Surrogate-model predictions

Q: What does estimated HSE06 give for an interstitial O atom adjacent to Mg occupying one Sn site in rutile SnO2 (remark: shallow levels aren't counted)?
A: The transition level for -1/-2 relative to the VBM is 2.17 eV.